However they are worded, all statements below give machine-learned estimates of the named method's results, not calculations or measurements. Some random noise has been added.

Estimated DFT-HSE06 | the Ba–Ag complex (Ba(In)–Agᵢ) in CuAu-type In₀.₅Ga₀.₅As (alloy in an ordered configuration) | pairing energy (neutral defects, positive means attraction) | 1.21 eV
Checked the estimated DFT-HSE06 binding energy (positive if they attract) (between neutral defects) for the (As_{O} + Zrᵢ) complex in zirconium orthosilicate (ZrSiO₄) (I4₁/amd) and got 4.7 eV.
Checked the estimated DFT-HSE06 association energy for neutral pair from neutral constituents (isolated defects minus complex) for a Pd–W defect pair (Pd<sub>Ga</sub>–W<sub>Ga</sub>) in alpha-gallium(III) nitride and got 1.8 eV.
In the estimated DFT-HSE06 description of the C_S-P_S associate in zinc-blende ZnS, the association energy for neutral defects (positive = bound) is 0.9 eV.
We consider B on W's site next to Sb on S's site in 2H-WS2 (P63/mmc), for which the estimated DFT-HSE06 binding energy for neutral pair from neutral constituents (energy released on pairing) is 1.26 eV.
Modelling a complex of oxygen-site antimony and oxygen-site tellurium in monoclinic Ga₂O₃ with estimated DFT-HSE06, one finds that the binding energy (positive if bound) for neutral defects is about -0.4 eV.
If you need the pair binding energy (neutral pair from neutral constituents, positive if bound) for Be on Si's site next to interstitial F in ZrSiO4 (I41/amd), estimated DFT-HSE06 gives about 2.2 eV.
The predicted association energy (neutral pair from neutral constituents, energy released on pairing) for Al_i–As_S in 2H-WS2 (P6_3/mmc), using estimated DFT-HSE06, is 1.3 eV.
We consider the Ge-S pair (Ge_{Zn}–S_{Te}) in ZnTe (#216), for which the estimated DFT-HSE06 binding energy (positive if they attract) (between neutral defects) is about 0.40 eV.
In the case of interstitial Co next to interstitial Mn in ceria (CeO2) (Fm-3m), the binding energy E$_{b}$ (neutral pair from neutral constituents, positive = bound) from estimated DFT-HSE06 is 0.84 eV.
Q: What is the estimated DFT-HSE06 binding energy Eb (neutral pair from neutral constituents, isolated defects minus complex) for the Y_C–V_C complex in diamond (C)? A: 8.81 eV.
This section concerns the Mn–Fe complex (Mn(Ga)–Fe(In)) in CuAu-I ordered InGaAs₂ (P-4m2, tetragonal, modeled as an ordered alloy), whose binding energy (positive if they attract) (between neutral defects) in estimated DFT-HSE06 is about 0.17 eV.
In the case of a substitutional Zn dopant next to a substitutional Re dopant in C (Fd3̄m, No. 227), the complex binding energy (energy cost of separating the pair) for neutral defects from estimated DFT-HSE06 is 1.5 eV.
Next is Ge on Ga's site next to Se on As's site in zinc-blende GaAs (F-43m), where estimated DFT-HSE06 puts the binding energy (positive if they attract) (between neutral defects) at about 0.28 eV.
The binding energy (neutral pair from neutral constituents, positive means attraction) obtained with estimated DFT-HSE06 for the scandium–magnesium complex (Sc_i–Mg_Ga) in zinc-blende GaSb (F-43m) is 1.3 eV.
